Properties predicted by machine learning for real and hypothetical materials.

Calculations on V_{Mg} migration in Y4MgCr3O12 (P-1, No. 2) (ion charge: 1, path: the easiest) with ML-HSE06 on a learned potential's paths yield a migration barrier of 2.7 eV.
With ML-HSE06 with spin-orbit coupling where it matters, averaged at 300 K, over all directions, we obtain for AuInCr4S8 (F-43m) a ⟨m_h*⟩ (HSE06) of 2.3 m_e.
With ML-DFT-r2SCAN, we obtain for a-Ge0.5Ta0.46Al0.04O2.017N0.129 (remark: a learned potential made the glass) a form. energy of -2.4 eV/atom.
With ML-r2SCAN+D3, we obtain for As9Ga91 metallic glass (remark: a learned potential made the glass) a form. energy of -0.6 eV/atom.
Calculations on a-C48Si29N23 (mass density 2.681 g cm⁻³) with ML-r2SCAN+rVV10 (remark: a learned potential made the glass) yield an energy of formation from the elements of -0.1 eV/atom.
Calculations on Zn migration by the vacancy mechanism in Zn2CuGe2O7 (P-421m) (charge: 2, path: the easiest) with ML-HSE06 on a learned potential's paths yield a migration barrier of 0.8 eV.
Calculations on a (001)-oriented Na2BeSiSe4 surface (C2/c, No. 15) (from the bulk band edges) with ML-DFT-HSE06 yield an IP of 5.5 eV.
With ML-HSE06+SOC, we obtain for a Zn0.1875Cd0.125Mg0.6875S0.75Se0.25/MgS heterostructure (substrate: InP(110)) (remark: this method failed a lab check) a valence band step from MgS to Zn0.1875Cd0.125Mg0.6875S0.75Se0.25 of 0.6 eV.
Calculations on Cu2Pb11O13 (P42/m, No. 84) (at 300 kelvin) with ML-DFT-r2SCAN yield a lattice thermal conductivity without isotope scattering of 1.5 W/mK.
Calculations on the Gd3Si5/Ge (110) contact with ML-r2SCAN with HSE06 band edges (remark: this method failed a lab check; 4f levels left out) yield a barrier height Φ_Bn of 0.5 eV.
With ML-r2SCAN+rVV10 with HSE06 band edges, we obtain for monolayer Sb2Te3 on Pt3Sn(111) (remark: this method failed a lab check) a barrier height Φ_Bn of 0.0 eV.
Calculations on CdSiAsP (I212121, No. 24) with ML-r2SCAN+rVV10 yield an average LTC at 300 K excluding isotope scattering, from r2SCAN Boltzmann transport calculations of 9 W/mK.
With ML-r2SCAN+rVV10 with HSE06 band edges, we obtain for the rhombohedral RbDyS2 (10-14)/orthorhombic Sr2In2O5 (100) heterointerface (remark: 4f levels left out) a valence band step from Sr2In2O5 to RbDyS2 of -0.3 eV.
With ML-DFT-r2SCAN, we obtain for H in Al at 500 K an intergranular segregation free energy of -0.2 eV.
With an ML model of a dielectric-dependent hybrid+SOC, we obtain for a BaSn0.25Zr0.75O3/KSb0.75Ta0.25O3 heterostructure (substrate: Ba0.5Pb0.5TiO3(001)) (remark: this method failed a lab check) a valence band step from KTa0.25Sb0.75O3 to BaZr0.75Sn0.25O3 of 0.2 eV.
Calculations on P-3m1 Ta2C(0001) on P41212 MgAs4(100) with ML-r2SCAN+rVV10 with HSE06 band edges (remark: this method failed a lab check) yield a barrier height Φ_Bn of 1.0 eV.
Calculations on a (010)-oriented La2MgGe2 surface (Cmmm, No. 65) with ML-DFT-PBEsol yield an electron work function of 3.2 eV.
Calculations on Al3PbPa2S6 (C2/m) with ML-r2SCAN+rVV10 yield a predicted band-gap energy of 0.0 eV.
With ML-DFT-HSE06, we obtain for ZnSiF6 (Pn-3, No. 201) a predicted band-gap energy of 8.6 eV.
Calculations on CsCe3Ta2Se10 (P63mc) with ML-optB86b-vdW yield a ΔH_f of -1.4 eV/atom.
Calculations on amorphous 43.4Bi2O3–33.6Al2O3–23ZrO2 (mol%) with ML-r2SCAN with HSE06's shift (remark: a learned potential made the glass; this method failed a lab check) yield a predicted Tauc optical gap of 3.6 eV.
Calculations on the (110) surface of Zr7VNi8As8 (Pm) with ML-RPBE yield an E_ads(O) from RPBE of -1.9 eV.
With ML-r2SCAN+rVV10 with HSE06 band edges, we obtain for P21/c Sr2B2O5(001) on P42/mmc PtS(110) a valence band step from PtS to Sr2B2O5 of -2.6 eV.
Calculations on the (10-1) surface of Sr2Ir3Al9 (C2/c) with ML-DFT-r2SCAN yield an electron work function of 3.2 eV.
Calculations on HoPt (Pnma, No. 62) with ML-DFT-r2SCAN yield a bulk resistivity at room temperature of 20 micro-ohm cm.
With ML-r2SCAN+rVV10 with HSE06 band edges, we obtain for the Sb (01-12)/ML ZrSe2 junction (remark: this method failed a lab check) a barrier height Φ_Bn of 0.2 eV.
With ML-r2SCAN with HSE06 band edges, we obtain for the point defect S_{P} in CaP2 (P43212, No. 96) (at the defect's most favorable μ limit) (remark: further charges may be stable) a ΔH_f (E_F = E_VBM + E_g/2) of 2.1 eV.
Calculations on the Pt_Hg + Hg_Pt antisite pair in HgPt2Te3 (P-3m1, No. 164) (charge: 0) with ML-DFT-r2SCAN yield an E_f (close antisite pair) of 1.5 eV.
Calculations on MnZr2O5 (C2/c, No. 15) with ML-DFT-r2SCAN yield a predicted band-gap energy of 2.4 eV.
With ML-DFT-r2SCAN, we obtain for the ZrB12/InGaP2 (110) contact a specific interfacial energy of 1.5 J/m^2.
Calculations on the PdBi2/ML ZrNCl junction with ML-r2SCAN+rVV10 with HSE06 band edges (remark: this method failed a lab check) yield a barrier height Φ_Bn of 0.1 eV.
Calculations on P63/mmc Zr(10-11) on Fd-3m Lu2Sn2O7(110) with ML-r2SCAN+rVV10 with HSE06 band edges (remark: this method failed a lab check) yield a barrier height Φ_Bn of 0.5 eV.